Estimated by a model fitted to DFT

1. P6/mmm YB2(10-10) on R-3m PdCoO2(01-12): ML-predicted r2SCAN+rVV10 work per unit area to separate the interface into two free surfaces 3.9 J/m2
2. film of TiAl3-type NbGa₃(101) on cubic Ba₃SnO(100): ML-predicted r2SCAN+rVV10 work per unit area to separate the interface into two free surfaces 1.7 J/m2